Machine-learning estimates.

formula & symmetry & functional & predicted band gap [eV] \\
\hline
CoNi4WB2 & Pmn21 & ML-DFT (PBEsol) & 0.0 \\
Ca$_3$SrPt$_3$ & R$\bar{3}$, #148 & ML-DFT (r2SCAN) & 0.0 \\
YIr$_2$Ga$_2$ & I4/mmm, #139 & ML-DFT (r2SCAN) & 0.0 \\
Rb$_7$Mn$_2$I$_{11}$ & Cc, #9 & ML-r²SCAN+U+rVV10 & 3.7 \\
MnPd9Sn2 & F222 & ML-DFT (r2SCAN) & 0.0 \\
Cu2MnTa2Te6 & C2/m & ML-r²SCAN+rVV10 & 0.0 \\
Mg3Sc3MnV3Ge4 & R3m & ML-DFT (r2SCAN) & 0.0 \\
ScMgAuPd & F-43m & ML-DFT (r2SCAN) & 0.0 \\
NaBiS$_2$ & R$\bar{3}$m, #166 & ML-r²SCAN+rVV10 & 1.8 \\
Ca$_3$PtAu$_2$ & Cmmm, #65 & ML-DFT (r2SCAN) & 0.0 \\
LiCaSrAlS$_4$ & Pc, #7 & ML-DFT (PBEsol) & 3.0 \\
Ca$_5$Y$_{10}$Sn$_6$Se$_9$ & P$\bar{3}$m1, #164 & ML-DFT (r2SCAN) & 0.0 \\